ML estimates for possibly hypothetical materials.

We ran ML-r²SCAN on Sr2InPaO6 [P21/c] and found that its electronic permittivity by r2SCAN is 4.02.

We ran ML-r²SCAN on K₃YMgZn₃B₁₀O₂₂ [I4̄] and found that its electronic permittivity is 2.73.